Rough figures, taken from calculations and perturbed at random

approximate HSE06 predicts that a complex of Al in place of one Ga atom and a S atom occupying an O site in β-Ga2O3 has an association energy for Al_Ga(0) + S_O(0) → Al_Ga–S_O(0) of -0.14 eV.
approximate HSE06 predicts that one F atom in place of a host S atom immediately neighbouring a vacancy on the Mo sublattice in bulk 2H-MoS2 has a transition level above valence band (0/-1) of 0.68 eV.
approximate HSE06 gives the Si_Ga substitutional defect adjacent to the Si-on-Ga substitution in wurtzite GaN (P63mc) a E_B (neutral) of -0.64 eV.
approximate HSE06 gives the nearest-neighbour pair of a single F atom replacing O and a vacancy left by a missing Si atom in sinoite (Si2N2O) (remark: v_Si(-3) may not be converged; v_Si can rearrange into a lower defect) a binding energy for F_O(+1) + v_Si(-3) → F_O–v_Si(-2) of 4.6 eV.
approximate r2SCAN gives interstitial Pt diffusion in La2O3 (P-3m1) (hexagonal, charge +2) a rate-limiting migration barrier (within the (0 0 1) plane) of 1.84 eV.
approximate HSE06 gives Li substituting for Al beside a Be atom occupying an Al site in 2H-AlN a neutral complex dissociation energy of 0.34 eV.
approximate HSE06 gives Ca replacing an Al atom paired with substitutional Ti on the Al sublattice in sapphire (Al2O3) a charge transition level (+1/0) below the conduction band minimum of 6.96 eV.
approximate HSE06 gives an interstitial N atom next to an interstitial O atom in c-Si a binding energy when E_F lies at the conduction band's bottom of 1.02 eV.
approximate HSE06 gives a complex of Zr on the Si sublattice and interstitial Li at nearest-neighbour separation in quartz (SiO2) (P3221) (remark: the host may rearrange around Zr_Si–Li_i(-1); the host may rearrange around Li_i(-1)) a charge-conserving binding energy for Zr_Si(0) + Li_i(-1) → Zr_Si–Li_i(-1) of 1.51 eV.
approximate HSE06 gives a nearest-neighbor pair of Y in place of one Hf atom and substitutional C on the O sublattice in polar orthorhombic HfO2 (Pca21) (remark: the host may rearrange around C_O–Y_Hf(+3)) a position of the +3/+1 level above the VBM of 2.9 eV.
approximate r2SCAN predicts that C on O moving with a neighbouring V_O in the 0 charge state in garnet Y3Al5O12 has a migration energy (in all three dimensions) of 2.53 eV.
approximate r2SCAN gives Cu(Ta) diffusing via V(Ta) in bcc Ta an energy barrier for diffusion (excluding formation) (in all three dimensions) of 1.32 eV.